Surrogate-model predictions (not calculations)

- tetragonal CuHg2GaS4 (I-42m, No. 121), V_Ga center: ML-HSE06 (remark: further charges may be stable) E(-1/0) - E_VBM 0.48 eV
- monoclinic Cs3Y(TaO4)2 (P21, No. 4), V_Cs center: ML-r²SCAN with HSE06 band edges (remark: further charges may be stable) E(-1/0) - E_VBM 1.36 eV
- trigonal CsNa2Ho(PO4)2 (P-3m1, No. 164), Zr_Ho center: ML-HSE06 (remark: further charges may be stable; 4f levels left out) E(-1/0) - E_VBM 6.43 eV
- trigonal SrMg2Bi2 (P-3m1, No. 164), C_Bi center: ML-HSE06 (remark: further charges may be stable) E(-1/0) - E_VBM 0.01 eV
- monoclinic Ti2Ir2BiAs (Pm, No. 6), S_As center: ML-HSE06 (remark: further charges may be stable) E(-1/0) - E_VBM 1.20 eV
- K2TeO3 (P-3), N on Te's site: ML-DD-RSH-CAM (remark: further charges may be stable) E(-1/0) - E_VBM 4.27 eV
- triclinic NdYB2N4 (P1, No. 1), N_i center: ML-DD-RSH-CAM (remark: further charges may be stable; 4f levels left out) E(-1/0) - E_VBM 1.83 eV
- trigonal Mg2ZnAs2 (P3m1, No. 156), Zn_As center: ML-r²SCAN with HSE06 band edges (remark: further charges may be stable) E(-1/0) - E_VBM 0.72 eV
- orthorhombic ordered Ho2Ti2Si0.25Ge0.75O9 (Ccce, No. 68), V_Ge center: ML-r²SCAN with HSE06 band edges (remark: further charges may be stable; 4f levels left out) E(-1/0) - E_VBM 1.66 eV
- TmGaO3 (Pnma), F on O's site: ML-HSE06 (remark: further charges may be stable; 4f levels left out) E(-1/0) - E_VBM 5.62 eV
- orthorhombic BaSiO3, O_i center: ML-r²SCAN with HSE06 band edges (remark: further charges may be stable) E(-1/0) - E_VBM 2.91 eV
- orthorhombic MgSe2O5 (Pbcn, No. 60), Cl_O center: ML-HSE06 (remark: further charges may be stable) E(-1/0) - E_VBM 2.69 eV
- hexagonal AcCl3 (P63/m, No. 176), O_Cl center: ML-HSE06 (remark: further charges may be stable) E(-1/0) - E_VBM 1.79 eV
- rhombohedral CuAlO2 (R-3m, No. 166), H_i center: ML-DD-RSH-CAM (remark: further charges may be stable) E(-1/0) - E_VBM 3.00 eV
- Cr2SnSe5 (Pca21), Al on Sn's site: ML-HSE06 (remark: further charges may be stable) E(-1/0) - E_VBM 0.11 eV
- orthorhombic InF3 (Cmc21, No. 36), Mg_In center: ML-HSE06 (remark: further charges may be stable) E(-1/0) - E_VBM 1.59 eV